Values estimated by a neural network for possibly hypothetical materials (not calculations).

GeAs₂Te₄ (space group C2/m, no. 12) | ML-HSE | electronic permittivity 30
KSr₂Sb₃O₄F₈ (space group P2₁/m, no. 11) | ML-r²SCAN | electronic permittivity 2.9
Sr₄Zr₄Te₄Se₂₁S₃ (space group P1, no. 1) | ML-HSE | electronic permittivity 9
YHg₄Mo₃As₄P₄Se₈ (space group P1̄, no. 2) | ML-r²SCAN and r²SCAN+rVV10 | electronic permittivity 12
PrBS₃ (space group Pna2₁, no. 33) | ML-r²SCAN | electronic permittivity 6.0
Zn₃ScAlO₆ (space group R3m, no. 160) | ML-r²SCAN | electronic permittivity 3.9
TlSrLaSi3O9 (space group P-1) | ML-r²SCAN | electronic permittivity 3.2
CsZnI₃ (space group Pnma, no. 62) | ML-HSE | electronic permittivity 3.6
Bi₂AlN₃ (space group Cmc2₁, no. 36) | ML-r²SCANh | electronic permittivity 8
Ba2Cu(BO3)2 (space group P1) | ML-r²SCAN0 | electronic permittivity 3.0
Ra₂LuNbO₆ (space group R3̄m, no. 166) | ML-PBE0 | electronic permittivity 4.2
GaP₂ (space group P4₁2₁2, no. 92) | ML-r²SCAN | electronic permittivity by r2SCAN 10